ML estimates for possibly hypothetical materials (not simulated directly).

Task: estimate the ML-r²SCAN+rVV10 result for aluminum(001) deposited on strontium fluoride (111) (remark: this method failed a lab check).
Answer: work of separation 0.4 J/m²

Q: What does ML-r²SCAN+rVV10 give for Pb(111) on B2O3(01−11) (trigonal boria structure) (remark: this method failed a lab check)?
A: The work of separation is 0.2 J/m².